Calculated results with some random noise added

Compound; Space group; System; Method; Remark; Result
monoclinic hafnium dioxide; -; vacant oxygen site adjacent to an aluminum atom occupying a hafnium lattice site (VO–AlHf); approximate HSE06 hybrid DFT; -; transition level below conduction band (+1/0) 1.33 eV
zirconium(IV) silicate; I4_1/amd, #141; vacancy-assisted diffusion of substitutional nitrogen on oxygen sites, zircon-type, -1 charge state; approximate r2SCAN meta-GGA; At the highest saddle the closed shell isn't the lowest electronic state; migration barrier (in all three dimensions) 4.14 eV
aluminium nitride; -; vacant nitrogen site adjacent to a carbon atom occupying a nitrogen lattice site (VN–CN); approximate HSE06 hybrid DFT; -; transition level above valence band (-1/-2) 5.44 eV
beryllium monoxide; P6_3mc, #186; vacancy-assisted diffusion of substitutional nitrogen on oxygen sites, wurtzite, -1 charge state; approximate r2SCAN meta-GGA; At the highest saddle the closed shell isn't the lowest electronic state; migration barrier (within the (0 0 1) plane) 5.6 eV